Machine-learning estimates, not calculations

* η′-Cu$_6$Sn$_5$(110) with a cubic LuPd(110) overlayer: ML-predicted r²SCAN+rVV10 separation work 2.49 J/m²
* tetragonal WSi$_2$(101) with an antiperovskite Ti$_3$InN(100) overlayer: ML-predicted r²SCAN+rVV10 separation work 3.52 J/m²
* rhombohedral RbSmO$_2$(10$\bar{1}$4) with a rhombohedral LaAlO$_3$(10$\bar{1}$4) overlayer: ML-predicted r²SCAN+rVV10 separation work 0.98 J/m²
* hexagonal NbSi$_2$(10$\bar{1}$0) with a rhombohedral PdCoO$_2$(0001) overlayer: ML-predicted r²SCAN+rVV10 separation work 5.08 J/m²
* trigonal Co$_2$AlSi$_2$(0001) with a WC-type ZrTe(10$\bar{1}$1) overlayer: ML-predicted r²SCAN+rVV10 separation work 2.82 J/m²
* Ni(001) deposited on B-type pentoxide-type Nb$_2$O$_5$(111): ML-predicted r²SCAN+rVV10 (remark: this method failed a lab check: a work of adhesion's change between two substrates) ideal work of separation (W$_{sep}$) 1.71 J/m²
* Au(001) deposited on orthorhombic perovskite-type SrSnO$_3$(001): ML-predicted r²SCAN+rVV10 (remark: this method failed a lab check: a work of adhesion's change between two substrates) ideal work of separation (W$_{sep}$) 1.24 J/m²
* CuPd(110) deposited on litharge-type PbO(001): ML-predicted r²SCAN+rVV10 (remark: this method failed a lab check: a work of adhesion's change between two substrates) ideal work of separation (W$_{sep}$) 1.14 J/m²
* C40 TaGe$_2$(10$\bar{1}$0) with a cubic BaNbO$_3$(100) overlayer: ML-predicted r²SCAN+rVV10 separation work 2.04 J/m²
* tetragonal Mn$_2$Au(001) with a bcc Ta(100) overlayer: ML-predicted r²SCAN+rVV10 separation work 4.66 J/m²
* Ni(001) deposited on rock salt-type KBr(001): ML-predicted r²SCAN+rVV10 (remark: this method failed a lab check: a work of adhesion's change between two substrates) ideal work of separation (W$_{sep}$) 0.53 J/m²
* hexagonal HfB$_2$(10$\bar{1}$1) with a rock-salt ThP(100) overlayer: ML-predicted r²SCAN+rVV10 separation work 2.15 J/m²
* R-3m KLaO2(0001) on Pnma GeS(100): ML-predicted r²SCAN+rVV10 separation work 0.19 J/m²
* cubic MgS(100) with a hexagonal LaGa$_2$(0001) overlayer: ML-predicted r²SCAN+rVV10 (remark: this method failed a lab check: work of separation) separation work 1.14 J/m²
* monoclinic Co$_2$Al$_9$(001) with a tetragonal CoPt(001) overlayer: ML-predicted r²SCAN+rVV10 separation work 4.62 J/m²
* I41/amd MoB(001) on Pm-3m SrHg(100): ML-predicted r²SCAN+rVV10 separation work 2.25 J/m²